Machine-learning estimates, not calculations

Within ML-predicted r2SCAN+rVV10, OsAl2 (001) (I4/mmm) deposited on SrSi6N8 (100) (Imm2) is found to have a work of separation of 2.45 J/m².